Surrogate-model predictions

{"compound": "film of chalcopyrite CaGeN2(001) on Ruddlesden-Popper Ca3Ti2O7(100)", "method": "ML-predicted r2SCAN+rVV10", "interfacial work of separation [J/m2]": 2}
{"compound": "film of rock-salt TbAs(100) on cubic CoGa(110)", "method": "ML-predicted r2SCAN+rVV10", "interfacial work of separation [J/m2]": 1.73}
{"compound": "film of tetragonal VNi3(101) on NaTl-type LiGa(110)", "method": "ML-predicted r2SCAN+rVV10", "interfacial work of separation [J/m2]": 3.31}
{"compound": "Pd(111) on Re-ended ReB2(0001) (rhenium diboride structure)", "method": "ML-predicted r2SCAN+rVV10", "remark": "this method has passed no lab check, and failed one on pairs that react", "interfacial work of separation [J/m2]": 4.95}
{"compound": "film of L12 CuAu3(110) on rhombohedral MgAl2Se4(0001)", "method": "ML-predicted r2SCAN+rVV10", "remark": "this method failed a lab check: work of separation", "interfacial work of separation [J/m2]": 0.55}
{"compound": "film of orthorhombic Cu2SnTe3(101) on hexagonal Ru7B3(0001)", "method": "ML-predicted r2SCAN+rVV10", "interfacial work of separation [J/m2]": 2.99}
{"compound": "film of hexagonal NbN(10-11) on zinc-blende AlSb(111)A", "method": "ML-predicted r2SCAN+rVV10", "remark": "this method failed a lab check: work of separation", "interfacial work of separation [J/m2]": 2.26}
{"compound": "Pm-3m Cu3Au(110) on P4/mbm Nb3Si2(100)", "method": "ML-predicted r2SCAN+rVV10", "interfacial work of separation [J/m2]": 3.64}
{"compound": "film of body-centered tetragonal In(001) on CsCl-type ThTe(110)", "method": "ML-predicted r2SCAN+rVV10", "interfacial work of separation [J/m2]": 1.4}
{"compound": "P42/mnm CrO2(100) on F-43m ZnTe(110)", "method": "ML-predicted r2SCAN+rVV10", "remark": "this method failed a lab check: work of separation", "interfacial work of separation [J/m2]": 1.05}
{"compound": "film of B20 PdGa(110) on orthorhombic Sr2Nb2O7(010)", "method": "ML-predicted r2SCAN+rVV10", "remark": "this method failed a lab check: work of separation", "interfacial work of separation [J/m2]": 0.89}
{"compound": "P42/mnm MoO2(100) on P3221 SiO2(10-11)", "method": "ML-predicted r2SCAN+rVV10", "remark": "this method failed a lab check: work of separation", "interfacial work of separation [J/m2]": 2.09}
{"compound": "film of hexagonal Ti5Si3(10-10) on cubic GeTe(111)", "method": "ML-predicted r2SCAN+rVV10", "remark": "this method failed a lab check: work of separation", "interfacial work of separation [J/m2]": 2.65}
{"compound": "film of hexagonal ScTe(10-10) on cubic CoAl(110)", "method": "ML-predicted r2SCAN+rVV10", "interfacial work of separation [J/m2]": 1.31}
{"compound": "film of tetragonal CdZnTe2(112) [zincblende (110)] on rhombohedral RbNdS2(10-14)", "method": "ML-predicted r2SCAN+rVV10", "interfacial work of separation [J/m2]": 0.39}
{"compound": "Sn(100) on YSi(010) (CrB structure)", "method": "ML-predicted r2SCAN+rVV10", "remark": "this method has passed no lab check, and failed one on pairs that react", "interfacial work of separation [J/m2]": 1.75}
{"compound": "P4/mmm PdHg(111) on Fm-3m NbN(100)", "method": "ML-predicted r2SCAN+rVV10", "interfacial work of separation [J/m2]": 1.83}
{"compound": "film of hexagonal Ru(10-10) on orthorhombic HfSi2(021)", "method": "ML-predicted r2SCAN+rVV10", "interfacial work of separation [J/m2]": 4.82}
{"compound": "film of cubic AuZn(100) on cubic GaN(100)", "method": "ML-predicted r2SCAN+rVV10", "remark": "this method failed a lab check: work of separation", "interfacial work of separation [J/m2]": 3.28}
{"compound": "Au(001)/TiSi-terminated Mn5Si3-structured Ti5Si3(0001)", "method": "ML-predicted r2SCAN+rVV10", "remark": "this method has passed no lab check, and failed one on pairs that react", "interfacial work of separation [J/m2]": 2.77}
{"compound": "film of tetragonal HfO2(001) on cubic SrCl2(111)", "method": "ML-predicted r2SCAN+rVV10", "interfacial work of separation [J/m2]": 0.41}
{"compound": "film of cubic InP(100) on tetragonal Ba2CaWO6(110)", "method": "ML-predicted r2SCAN+rVV10", "interfacial work of separation [J/m2]": 1.3}
{"compound": "R3m NiS(11-20) on R-3m SrCN2(01-12)", "method": "ML-predicted r2SCAN+rVV10", "remark": "this method failed a lab check: work of separation", "interfacial work of separation [J/m2]": 0.75}
{"compound": "film of MAX-phase Zr2InN(0001) on 1T-PtTe2(0001)", "method": "ML-predicted r2SCAN+rVV10", "interfacial work of separation [J/m2]": 2.39}